Compound, Space group, System, Theory, Remark, Result
tetragonal Cd2Ni2OSe2F2, "I4/mmm, tetragonal", "interstitial cadmium (Cd_i) diffusion, ion charge: 2, path: the easiest", ML-HSE06 on a learned potential's paths, -, barrier height for migration 0.3 eV
amorphous Si0.76B0.24O1.689N0.127, -, -, ML-r²SCAN with HSE06's shift, a learned potential made the glass; this method failed a lab check, predicted Tauc optical gap 6.9 eV
orthorhombic CaMgSe2(151) slab, "Cmcm, orthorhombic", -, ML-r²SCAN+rVV10, -, surface formation energy 0.6 J/m2
monoclinic GaSI(100) slab, "P21/c, monoclinic", -, ML-r²SCAN, -, valence band maximum below the vacuum level 6.6 eV
Co2CrF5, P-1, -, ML-r²SCAN+U+rVV10, -, predicted bandgap 1.6 eV
triclinic C13H10Cl5NO, "P-1, triclinic", Zr_N defect, ML-r²SCAN with HSE06 band edges, further charges may be stable, trap level Et − Ev (+1/0) 2.4 eV
RuOs3Al4Si2, Amm2, -, ML-r²SCAN, -, elastic shear modulus 142 GPa
trigonal NaSc4Ag3F16, "P-3m1, trigonal", -, ML-HSE, -, electronic contribution to the dielectric constant 2.4
ZnTe0.3125Se0.6875/Ga0.25In0.75P on a (110) Ge substrate, -, -, ML-HSE06+SOC, this method failed a lab check, CBO (In0.75Ga0.25P relative to ZnSe0.6875Te0.3125) -0.3 eV
Li8Zn4SiGe3Te16, I-42m, Te vacancy, ML-HSE, further charges may be stable, trap level Et − Ev (+1/0) 0.4 eV
monoclinic NaLi2La3Ge3S12, "P21/m, monoclinic", -, ML-r²SCAN and r²SCAN+rVV10, -, ε(0) 14
amorphous Pb47Cr30B23 oxide, -, -, ML-r²SCAN+rVV10, a learned potential made the glass, density ρ 6.3 g/cm^3